Estimates, from a fitted model

# ML-estimated band gap E_g [electron volts]; ML-estimated formation enthalpy [eV/atom]; ML-estimated Debye temperature [K]; ML-estimated thermal conductivity [W m⁻¹ K⁻¹]
Ce₀.₄Nd₀.₆O₁.₈₇₅, 3.14, -3.71, 420, 5.5
Sn₀.₈InI₃Pb₀.₂, 1.63, -0.54, 110, 0.300
MgO₀.₉₄S₀.₀₆, 7.06, -3.04, 890, 18.7
Ba₄TeSe₃, 3.27, -2.26, 190, 3.28
Li2ZnGe2S6, 3.33, -0.87, 310, 2.27
InNi₃S₃F₃, 1.82, -1.31, 310, 2.62
SrEr2Se4, 2.32, -2.18, 230, 1.64
Tl0.08As1.92Se3, 1.76, -0.16, 180, 0.98
Ge₃PInTe₆, 0.71, -0.21, 180, 0.70
Ho3CuSiS7, 2.56, -1.74, 310, 1.03
Sc2TlSe4, 1.05, -1.50, 210, 1.18
LiErZnS₃ (Cmcm, No. 63), 3.17, -1.71, 300, 1.96
Ce₀.₉₉Gd₀.₀₁O₂ (Fm3̄m, No. 225), 3.24, -3.81, 450, 10.8
Rb₂Ga₃CuSe₆ (C2/c, No. 15), 1.74, -0.96, 200, 0.87
LiRu₀.₃Al₀.₂Tl₀.₅O₁.₂S₀.₈, 1.47, -1.49, 280, 1.71
K₂Nd₂Ge₃O₁₀, 4.58, -2.62, 410, 2.29
AgBi₃(IO₂)₂, 2.12, -1.01, 170, 0.71
GdAl₀.₈B₀.₂Sb₂O₈, 3.74, -2.47, 450, 4.19
KTl₂GeF₆, 4.53, -2.36, 180, 0.70
CuAs(PSe3)2, 1.55, -0.17, 180, 1.76
Sr₅(In₂Se₅)₂, 2.03, -1.48, 190, 0.76
Fe₂.₁₅Ga₀.₈₅O₄, 1.11, -1.80, 520, 7.1
EuCuOS, 1.73, -2.00, 280, 2.58
La₃GdCrO₉, 2.23, -3.34, 360, 1.70
S0.2Se0.8, 1.96, 0.00, 150, 1.33
Ba₃Bi₀.₈₆La₀.₂N₀.₉₇O₀.₀₅, 0.71, -1.00, 150, 0.65
Dy₄SiSe₄O₄, 2.05, -2.85, 280, 1.63
Na0.2K1.8Ca5As4, 1.51, -1.09, 260, 1.77
Cd₀.₂Ga₀.₈₂Sb₀.₈Te₀.₁₈, 0.77, -0.25, 240, 4.68
LiAg₀.₀₃Cu₂.₉₇TiTe₄, 1.35, -0.52, 200, 2.02
Gd1.98Eu0.02O3, 5.47, -3.79, 370, 4.45
Pb₁.₂₂Sn₁.₇₈O₄, 2.39, -1.58, 260, 2.76